Machine-learning estimates, not calculations

β-Ga2O3, B-on-Ga substitution next to a single Ta atom replacing Ga
functional: surrogate HSE06
charge-neutral pair binding energy: 0.27 eV

wurtzite ZnO, nearest-neighbor pair of interstitial Li and In replacing a Zn atom
functional: ML-HSE06
binding energy of the complex formed via In_Zn(+1) + Li_i(+1) → In_Zn–Li_i(+2): -0.49 eV

zinc-blende GaAs in F-43m, first-neighbour pair formed by the Sc-on-Ga substitution and Te occupying one As site
functional: surrogate HSE06
binding energy for all-neutral constituents: 0.09 eV

monoclinic ZrO2 in P21/c, nearest-neighbor pair of Nb on the Zr site and K at a Zr site
functional: surrogate HSE06
binding energy (positive if they attract) (K_Zr(-3) + Nb_Zr(0) → K_Zr–Nb_Zr(-3)): 0.22 eV

wurtzite BeO, substitutional Na on the Be sublattice beside substitutional Mo on the Be sublattice
functional: estimated HSE06
binding energy in the neutral charge state: 5.26 eV

diamond, S at a C site paired with a Be interstitial
functional: ML-HSE06
binding energy (Fermi level at the valence band's top): -2.27 eV

HfO2 in Pca21, Lu on Hf's site next to interstitial vanadium (V, which isn't a vacancy)
functional: ML-predicted HSE06
binding energy Eb (Lu_Hf (q = -1) + vanadiumᵢ (q = -3) -> (Lu_Hf–vanadiumᵢ) (q = -4), > 0 is attractive): -0.12 eV

2H-MoS2 in P63/mmc, nearest-neighbor pair of a carbon atom occupying a molybdenum site and a Be_Mo substitution
functional: ML-estimated HSE06
binding energy (positive if they attract) (Be_Mo(-1) + C_Mo(-1) → Be_Mo–C_Mo(-2)): 0.63 eV